# Predictions of a model fitted to DFT for real and hypothetical materials

ML-DFT (PBEsol) gives ReRu₆Ga₅ (Cmmm) a phonon-limited resistivity at 300 K of 26 μΩ cm.